Estimates, from a fitted model

For each compound: ML-estimated formation enthalpy [eV/atom]; ML-estimated atomic volume [Å³]; ML-estimated bulk modulus [GPa]; ML-estimated thermal conductivity κ [W/(m K)]
WBeO4: -2.51 10.04 170 7.8
Co2AlSi: -0.55 11.12 200 37.9
monoclinic SbBrO [P21/c]: -1.13 23.0 23 1.48
K4O6: -1.09 17.85 31 1.70
GeBi6Se5: -0.29 28.6 47 0.64
HfAg2O3: -1.92 14.10 120 1.71
Sn3Ho2NdLi3: -0.71 23.1 58 1.78
Ca2As: -1.09 27.0 49 2.51
Rh0.335Ir0.335Se2: -0.43 19.61 100 3.10
CaK4Te2Br14: -1.28 34.3 15 0.384
SrI2H4O2: -1.37 18.09 21 1.10
InSr3Se4Cl: -1.92 27.9 41 0.80
RhHg4: -0.08 22.8 58 18.9
GeFAs: -1.06 20.2 30 4.59
PAg2S3F: -0.64 19.95 29 0.370
EuPrO3: -3.59 15.10 130 3.49
VGe3: -0.12 15.74 120 10.9
CuS3: -0.10 19.23 40 2.89
K2AlAgCl6: -1.83 26.7 20 0.56
K4TiO4 [Cmcm]: -2.33 19.05 39 1.45
AlPrLiF7: -3.97 12.07 71 2.22
Fe3Ge4: -0.10 14.01 130 2.24
Nb2SiRuRh2O12: -2.08 10.70 220 4.49
Ho2YSbAs2: -1.50 25.6 74 3.84